Surrogate-model predictions

NdCd (110) on top of NaLuS2 (10-14) was studied in surrogate r²SCAN+rVV10 (remark: this method failed a lab check: work of separation), where its interface separation energy equals 1.07 J/m2. ZnF2 (100) on top of cubic LaAlO3 (110) was studied in surrogate r²SCAN+rVV10, where its interface separation energy equals 2.07 J/m2. Within surrogate r²SCAN+rVV10, Ibam SiSe2(010) on P-4m2 InGaAs2(100) [zincblende (110)] is found to have an interface separation energy of 0.21 J/m2. PrMg2 (110) on top of BaPbO3 (100) was studied in surrogate r²SCAN+rVV10 (remark: this method failed a lab check: work of separation), where its interface separation energy equals 4.26 J/m2. SiS2 (010) on top of TiO2 (100) [P4_2/mnm] was studied in surrogate r²SCAN+rVV10, where its interface separation energy equals 0.21 J/m2. Nb2Se3 (10-1) on top of Nb3B4 (001) was studied in surrogate r²SCAN+rVV10, where its interface separation energy equals 2.19 J/m2. Within surrogate r²SCAN+rVV10, α-W (110) on top of WSe2 (0001) (remark: this method failed a lab check: work of separation) is found to have an interface separation energy of 1.16 J/m2. Within surrogate r²SCAN+rVV10, V3Sb (111) on top of Na (110) is found to have an interface separation energy of 1.16 J/m2. TiSi (210) on top of CoPt (100) was studied in surrogate r²SCAN+rVV10, where its interface separation energy equals 3.99 J/m2. Within surrogate r²SCAN+rVV10, Hf(0001) on SiC(10−10) (4H structure) (remark: this method failed its lab check) is found to have a work of interfacial separation per unit area of 4.21 J/m2. Within surrogate r²SCAN+rVV10, Ni2In3 (10-10) on top of Cu3Sn (021) is found to have an interface separation energy of 2.64 J/m2. Within surrogate r²SCAN+rVV10, a CuAu (101)/MoO3 (100) stack (remark: this method failed a lab check: a work of adhesion's change between two substrates) is found to have a work of interfacial separation per unit area of 0.71 J/m2.